Machine-learning estimates

SnK2S3 (C2/m), (111) facet | ML-r2SCAN+rVV10 | surface energy 0.32 J/m2
Ba2TeS (R-3m), (10-14) surface | ML-r2SCAN+rVV10 | ionization potential 4.29 eV
amorphous In41S22Se37 | ML-r2SCAN+rVV10 (remark: a learned potential made the glass) | Young's modulus 37.3 GPa
a-In–Si–S (13 at.% In, 23 at.% Si and 64 at.% S) | ML-r2SCAN+rVV10 (remark: a learned potential made the glass) | formation energy -0.57 eV/atom
CuAgSe2 (P21/c), neutral selenium monovacancy, Se-rich | ML-r²SCAN | formation energy 1.01 eV
GaZnKF6 (P312) | ML-r2SCAN, averaged at 300 K, over all directions | mean hole mass 23.1 mₑ
Sr6LiCaBiSe9 (P212121) | ML-HSE06 | predicted band gap 2.62 eV
SiGePbSe3S3 (P-31c) | ML-r2SCAN+rVV10 | predicted band gap 0.57 eV
Ca(001) on MoSi2(001) (molybdenum disilicide structure) | ML-r2SCAN+rVV10 (remark: this method failed a lab check) | work of separation 2.26 J/m²
F-43m GaN(110) on P63/mmc K3P(0001), fit 2 | ML-r2SCAN+rVV10 with HSE06 band edges | valence offset (film less substrate) -1.95 eV
amorphous SiO2–HfO2 dielectric stack incorporating a layer of Ag–Sr–O with cation fractions of 50% Ag and 50% Sr | ML-r²SCAN (remark: a learned potential made the glass; this method failed a lab check; the HfO2 is largely crystalline) | threshold shift -1.169 V
Sr11Sb4Se5 (Cc), neutral selenium monovacancy, Se-rich | ML-r2SCAN+rVV10 | formation energy 5.05 eV